Estimates, from a fitted model

Columns: ML-estimated lattice thermal conductivity [W/(m K)]; ML-estimated heat of formation [eV/atom]; ML-estimated mean atomic volume [Å³/atom]; ML-estimated thermal conductivity κ [W/(m K)]; ML-estimated polycrystalline bulk modulus [GPa]
Pb$_{0.97}$In$_{0.03}$Se = 1.49 -0.50 28.7 1.53 51
Cu$_{0.01}$Bi$_{1.5}$La$_{0.5}$TeSe$_2$ = 0.77 -0.70 30.3 0.65 42.9
Ce$_{0.91}$Fe$_{3.9}$Os$_{0.1}$Sb$_{11.97}$ = 1.51 -0.23 22.2 1.87 90
BaCd$_2$Pb$_2$ = 1.24 -0.40 30.0 17.4 37.1
ZrPdSb$_6$ = 1.38 -0.41 24.8 9.2 81
Y$_3$Cu = 1.65 -0.16 27.7 1.25 46.4
NiPdSb$_6$ = 2.07 -0.23 23.9 12.7 85
In$_2$Ag$_2$Se$_3$S = 0.426 -0.48 26.3 0.64 45.0
Ba2MgAs2 = 1.13 -1.18 31.7 1.05 37.1
NaMn = 6.1 0.13 24.6 15.5 21.9
InCu$_{0.07}$Ag$_{0.93}$Te$_2$ = 1.25 -0.29 32.6 1.44 35.5
Li$_8$SnSb$_4$ = 1.29 -0.57 21.5 1.89 29.9
AlRh$_5$ = 13.3 -0.31 13.78 56 240
I-42d CuIn0.34Al0.66Te2 = 4.06 -0.42 27.9 2.67 49.1
CsMgBi = 1.67 -0.57 37.7 1.97 18.4
Ho$_6$OsBi$_2$ = 2.54 -0.65 26.9 1.61 68
B$_{0.95}$Mo$_2$C$_{0.05}$ = 23.4 -0.31 12.09 34.3 310
La$_{0.89}$Zr$_{0.4}$Fe$_{3.6}$Sb$_{12.02}$ = 1.38 -0.26 22.6 1.56 91
CoSb$_2$O = 6.0 -0.68 17.85 12.1 103
Pd$_4$Li = 6.0 -0.19 14.37 59 150
Sb2TeI = 0.76 -0.16 35.1 0.74 31.8
MnNi$_{1.6975}$SbRh$_{0.0525}$ = 2.36 -0.30 14.24 13.7 118
TaOs$_2$Br = 6.5 -0.27 17.71 11.0 111
Ho2CoSi2 = 6.4 -0.82 18.56 3.01 108
CeNbSb$_3$ = 2.28 -0.75 25.5 4.72 83
CuAs$_2$ = 2.28 -0.07 18.39 12.7 83
CaHg$_2$As$_2$ = 0.85 -0.45 24.0 1.35 54
Ga$_{0.57}$Cu$_{0.55}$Sn$_{0.43}$Te$_2$ = 2.16 -0.30 29.8 2.18 32.8
I4/mmm Pr0.4Zr0.6Pd1.78N2 = 6.7 -0.67 12.77 11.6 182
V$_{0.6075}$Ta$_{0.2025}$CoH = 16.9 -0.18 8.51 22.0 204
Yb$_{0.376}$Ba$_{0.564}$Fe$_4$Sb$_{12.07}$ (No. 204) = 1.39 -0.20 22.7 1.65 87
SbCuSO = 1.94 -0.74 16.29 1.22 69